Ba3LaLuO6 (R-3c), evaluated at temperature T = 300 K; ML-r2SCAN; κ_lat without phonon-isotope scattering: 2.84 W/(m·K)